| formula | symmetry | functional | mh* [m₀] |
|---|---|---|---|
| LaVCrSnF12 | No. 82 | ML-r²SCAN+U | 22.7 |